Properties predicted by machine learning for known or invented materials (not simulated directly)

compound & space group & system & method & result \\
\hline
PdS & R-3m & (0001) slab & ML-BEEF-vdW, on RPBE's structures & E_ads of OOH (BEEF-vdW) 4.21 eV \\
YAl4In & F-43m & (100) slab & ML-RPBE & RPBE adsorption energy of N -0.93 eV \\
ZrAl3 & I4/mmm & (112) slab & ML-RPBE & RPBE adsorption energy of H -0.43 eV \\
HfFe4Ir & F-43m & (110) slab & ML-RPBE & RPBE adsorption energy of H -0.66 eV \\
SrCoO2 & Cmcm & (010) surface & an ML model of the study of adsorption in HSE06 (starting from r2SCAN's structures) & HSE06 ΔE_ads(H) 0.13 eV \\
Sc3Cd2In3 & P-62m & (10-10) slab & ML-DFT (r2SCAN) & OH adsorption energy (r2SCAN) -2.44 eV \\
MgNiP4O12 & Cmmm & (100) slab & ML-RPBE & RPBE adsorption energy of H 0.07 eV \\
V4GeC2As & P-6m2 & (0001) slab & an ML model of the study of adsorption in HSE06 (starting from r2SCAN's structures) & HSE06 ΔE_ads(N) -1.41 eV \\
ThSiO & Cmcm & (010) slab & ML-RPBE & RPBE adsorption energy of N -0.30 eV \\
W2FeSi & Fm-3m & (100) surface & ML-DFT (r2SCAN) & r²SCAN ΔE_ads(O) -1.63 eV \\
Ti4As2RhO7 & P2/c & (121) surface & ML-DFT (r2SCAN) & r²SCAN ΔE_ads(H) -0.55 eV \\
MgNi2 & P6_3/mmc & (10-10) slab & ML-RPBE & RPBE adsorption energy of N -0.20 eV \\
HoCoC2 & Amm2 & (100) slab & ML-DFT (r2SCAN) & r²SCAN ΔE_ads(F) -2.96 eV \\
Co2MnN3 & Cc & (010) slab & an ML model of the study of adsorption in HSE06+D4 (starting from r2SCAN's structures) & E_ads(S) from HSE06+D4 -0.71 eV \\
LiMgCdCr2VO8 & C2/m & (001) slab & ML-DFT (r2SCAN) & CO adsorption energy (r2SCAN) -0.93 eV \\
Mg15O16 & R-3m & (10-14) slab & ML-BEEF-vdW, on RPBE's structures & H adsorption energy (BEEF-vdW) -0.12 eV \\
Sr2Zn4SnO8 & Immm & (011) surface & an ML model of the study of adsorption in HSE06 (starting from r2SCAN's structures) & HSE06 ΔE_ads(F) 0.88 eV \\
Hf3S4 & P6_3/m & (11-20) slab & ML-DFT (r2SCAN) & r²SCAN ΔE_ads(H) -1.20 eV \\
Hg2GaBi & I-42d & (110) slab & an ML model of the study of adsorption in HSE06+D4 (starting from r2SCAN+rVV10's structures) & E_ads(O) from HSE06+D4 0.99 eV \\
Nb4Mo3Ni & Pmmm & (001) slab & ML-RPBE & RPBE adsorption energy of H -0.75 eV \\
Sb2O2(HfO3) & Aem2 & (100) slab & an ML model of the study of adsorption in HSE06 (starting from r2SCAN's structures) & HSE06 ΔE_ads(H) 0.67 eV \\
NP-LaPdSn & - & (101) slab & ML-RPBE & RPBE adsorption energy of H -0.32 eV \\
ordered Ge0.5Sn0.5 & F-43m & (110) slab & ML-DFT (r2SCAN) & r²SCAN ΔE_ads(H) -0.10 eV \\
Co3Al2Si & P4/mmm & (102) surface & ML-DFT (r2SCAN) & OOH adsorption energy (r2SCAN) 2.61 eV \\